Estimated by a model fitted to DFT

face-centered cubic Ni(100)/orthorhombic Sb₂Se₃(100) stack by ML-r2SCAN+rVV10 (remark: this method failed a lab check: work of separation) => work of separation 2.5 J/m²